None of the values below was calculated or measured; each is a machine-learned estimate of what the named method would yield. Some random noise has been added.

What does ML-estimated r2SCAN meta-GGA give for the minimum segregation energy (interface minus semiconductor interior, at the most favourable site) of one Si atom in place of a host Ge atom at the boundary between Ge(001) and a film of LaSi2 (ThSi2 type) (remark: an idealized interface)? 0.23 eV.
In the case of an extra Ru atom between lattice sites where Li meets SiGe(110) (remark: an idealized interface), the bulk-to-interface transfer energy (dopant energy at the best interface site minus that in the semiconductor) from ML-estimated r2SCAN meta-GGA is -1.1 eV.
Density functional theory with ML-estimated r2SCAN meta-GGA puts the segregation energy (final minus initial energy as the dopant leaves the semiconductor interior for the best interface site) for an extra Ti atom between lattice sites at the Si(110) face beneath a layer of ScIr (remark: an idealized interface) at about -1.5 eV.
This section concerns HfRh3 on Si(110) with substitutional N on the Si site at the interface (remark: an idealized interface), whose interface segregation energy (lowest-energy interface site minus semiconductor bulk site) in ML-estimated r2SCAN meta-GGA is -3.5 eV.
For Sb substituting for Ge at the interface between Ni2Ge and Ge(110) (remark: an idealized interface), we find the ML-estimated r2SCAN meta-GGA solute segregation energy (energy with the dopant at its preferred interface site less that with it in the semiconductor) to be -1.0 eV.
System: one Pt atom in an interstitial position sitting between the Yb3Si5 film and the SiGe(001) surface (remark: an idealized interface); functional: ML-estimated r2SCAN meta-GGA; interfacial segregation energy: -4.3 eV.
The segregation energy (energy change on moving the dopant from inside the semiconductor to its most stable interface site) that ML-estimated r2SCAN meta-GGA assigns to the Li_i defect sitting between the CuS2 film and the Si(001) surface (remark: an idealized interface) is -1.4 eV.
The bulk-to-interface segregation energy that ML-estimated r2SCAN meta-GGA assigns to a single C atom replacing Si at the buried interface of Pd2Si-covered SiGe(110) (remark: an idealized interface) is -0.49 eV.
Going by ML-estimated r2SCAN meta-GGA, the dopant segregation energy (best interface site relative to the semiconductor interior, negative if the interface is preferred) for Pd at an interstitial site at the interface of Si(110) with an overlayer of Ti (hcp) (remark: an idealized interface) should be -2.3 eV.
Estimated interfacial segregation energy for interstitial Au at the interface of Pb (fcc) on Si(001) (remark: an idealized interface) (ML-estimated r2SCAN meta-GGA): -2.61 eV.
For Bi occupying one Si site where TaAl3 meets Si(001) (remark: an idealized interface), the bulk-to-interface segregation energy at the ML-estimated r2SCAN meta-GGA level of theory is -0.51 eV.
If you need the segregation energy (dopant energy at the best interface site minus that inside the semiconductor) for the Mg-on-Ge substitution in the interfacial region of Co (hcp)/Ge(110) (remark: an idealized interface), ML-estimated r2SCAN meta-GGA gives about -2.7 eV.
